Estimated by a model fitted to DFT

surrogate HSE06 predicts that the S_O-H_i pair in quartz-type GeO2 (remark: shallow levels aren't counted) has an energy of the +1/-1 transition above the valence band top of 4.6 eV.
surrogate HSE06 predicts that the first-neighbour pair formed by Te substituting for O and a single Lu atom replacing Hf in monoclinic HfO2 (space group P21/c) (remark: shallow levels aren't counted) has a transition level for +1/-1 relative to the VBM of 2.3 eV.
ML-HSE06 gives the Zr_O substitutional defect immediately neighbouring the Cu_i defect in baddeleyite (ZrO2) (remark: shallow levels aren't counted) a +5/+3 level, VBM-referenced of 2.87 eV.
ML-predicted HSE06 gives a complex of F on the N site and substitutional F on the N sublattice in bulk hexagonal BN (remark: shallow levels aren't counted) a 0/-1 charge-state transition energy above the VBM of 4.94 eV.
estimated HSE06 predicts that an interstitial N atom directly beside substitutional Bi on the Si site in 4H-SiC (remark: shallow levels aren't counted) has a transition level for +2/+1 relative to the VBM of 0.47 eV.
surrogate HSE06 gives the Cu_i defect paired with an extra Ga atom between lattice sites at nearest-neighbour distance in beta-Ga2O3 (space group C2/m) (remark: shallow levels aren't counted) a E(+5/+4) − E_VBM of 1.17 eV.
surrogate HSE06 predicts that a complex of substitutional Te on the O site and the Be-on-Ti substitution at nearest-neighbour separation in rutile TiO2 (space group P42/mnm) (remark: shallow levels aren't counted) has a ε(+2/0) − E_V of 1.31 eV.
estimated HSE06 predicts that the nearest-neighbour configuration of the Li_i defect and Nb substituting for B in zinc-blende BAs (remark: shallow levels aren't counted) has a +3/+2 level, VBM-referenced of 0.01 eV.
surrogate HSE06 gives B at a Ge site next to Sr substituting for Si in SiGe, ordered as zinc blende (the real alloy is random) (remark: shallow levels aren't counted) a thermodynamic 0/-1 level above the valence band of 0.2 eV.
estimated HSE06 gives the Si_Mo substitutional defect and S substituting for Mo on neighbouring sites in bulk 2H-MoS2 (remark: shallow levels aren't counted) a thermodynamic 0/-1 level above the valence band of 0.26 eV.
ML-predicted HSE06 predicts that Al replacing a La atom paired with Ga on the O site in A-type La2O3 (remark: shallow levels aren't counted) has an energy of the +5/+3 transition above the valence band top of 2.1 eV.
ML-predicted HSE06 gives a single K atom replacing W and an empty Se lattice site on neighbouring sites in bulk 2H-WSe2 (remark: shallow levels aren't counted) a transition level above valence band (0/-1) of 0.48 eV.
ML-HSE06 gives Sc on Ga's site next to Si on As's site in zinc-blende GaAs (remark: shallow levels aren't counted) a thermodynamic 0/-1 level above the valence band of 0.15 eV.
surrogate HSE06 predicts that a single F atom replacing N immediately neighbouring Ti occupying one Ga site in wurtzite GaN (remark: shallow levels aren't counted) has a ε(+2/+1) above the valence band maximum of 2.27 eV.
ML-predicted HSE06 predicts that the 1NN complex of Sr on the Mg sublattice with substitutional Ag on the Mg site in rock-salt MgO (remark: shallow levels aren't counted) has a position of the +1/0 level above the VBM of 0.76 eV.
ML-predicted HSE06 predicts that Be on the Al site next to Ta substituting for Al in wurtzite AlN (remark: shallow levels aren't counted) has a ε(0/-1) referenced to the valence band edge of 4.91 eV.
surrogate HSE06 predicts that a Ti_In substitution paired with interstitial indium in bixbyite In2O3 (remark: shallow levels aren't counted) has a location of ε(+4/+2) above the valence band edge of 2.07 eV.
ML-HSE06 predicts that the nearest-neighbour pair of the N_i defect and substitutional Si on the Al site in θ-Al2O3 (space group C2/m) (remark: shallow levels aren't counted) has a +3/+2 level, VBM-referenced of 0.17 eV.
estimated HSE06 gives Mg on Hf's site next to a vacancy of O in hafnon, HfSiO4 (remark: shallow levels aren't counted) a ε(+2/0) − E_V of 0.51 eV.
ML-estimated HSE06 gives Cl occupying one C site and the Sn_C substitutional defect side by side in C (space group Fd-3m) (remark: shallow levels aren't counted) a transition level above valence band (0/-1) of 3.59 eV.
ML-HSE06 gives In replacing a Zn atom beside Ge at a Zn site in B4 ZnO (remark: shallow levels aren't counted) a transition level for +3/+2 relative to the VBM of 1.89 eV.
estimated HSE06 predicts that cadmium at a gallium site paired with yttrium substituting for zinc in crystalline InGaZnO4, with Ga and Zn ordered in rows (remark: shallow levels aren't counted) has a location of ε(+1/0) above the valence band edge of 0.33 eV.
surrogate HSE06 gives B replacing a Be atom paired with Zr in place of one Be atom in wurtzite BeO (remark: shallow levels aren't counted) a position of the -3/-4 level above the VBM of 9.2 eV.
estimated HSE06 gives Ge on Si's site next to Se on O's site in alpha-quartz SiO2 (space group P3221) (remark: shallow levels aren't counted) a transition level above valence band (+3/+2) of 0.27 eV.
ML-estimated HSE06 gives a N_O substitution next to Zr on the La site in rhombohedral LaAlO3 (space group R-3c) (remark: shallow levels aren't counted) a transition level above valence band (+4/+2) of 1.29 eV.
surrogate HSE06 predicts that the nearest-neighbour configuration of a single Mg atom replacing Si and O on the N sublattice in sinoite (Si2N2O) (remark: shallow levels aren't counted) has a +1/0 charge-state transition energy above the VBM of 0.59 eV.
ML-HSE06 gives the Al_Zr-Zn_Zr complex in zircon-type ZrSiO4 (remark: shallow levels aren't counted) a ε(-2/-3) − E_V of 1.78 eV.
surrogate HSE06 predicts that an extra, interstitial silicon atom beside a Pd_Si substitution in diamond cubic Si (space group Fd-3m) (remark: shallow levels aren't counted) has a 0/-1 ionization level above the VBM of 0.96 eV.
surrogate HSE06 gives Fe at an Al site paired with a vacancy on the Al site in zinc-blende AlAs (space group F-43m) (remark: shallow levels aren't counted) a ε(+1/0) referenced to the valence band edge of 0.1 eV.
ML-estimated HSE06 predicts that Si on the W sublattice with one Sr atom in place of a host W atom as its nearest neighbour in tungstenite (WS2) (space group P63/mmc) (remark: shallow levels aren't counted) has a -1/-2 level relative to the VBM of 0.79 eV.
ML-HSE06 predicts that a Ta_Sn substitution paired with an oxygen interstitial in cassiterite (SnO2) (remark: shallow levels aren't counted) has a ε(+1/-1) above the valence band maximum of 2.12 eV.
estimated HSE06 predicts that the Li_i defect and an interstitial K atom on neighbouring sites in zinc-blende ZnS (space group F-43m) (remark: shallow levels aren't counted) has a (+2/0) level measured from the valence band maximum of 2.64 eV.